At the ML-r²SCAN level, Pt₂Pd₈IrGa₃Zn₄ (space group Pm) shows a ħω_p of 4.59 eV.
At the ML-r²SCAN level, Au₈Pd₅Fe₃Mg₆Hf₆ (space group P4/mmm) shows a ħω_p of 3.68 eV.
At the ML-r²SCAN level, GaZn₃Mg₄Ca₂ (space group P-4m2) shows a ħω_p of 5.63 eV.
According to ML-r²SCAN, CuTi₆Zr₄N₄ (space group R-3m) has a ħω_p of 2.56 eV.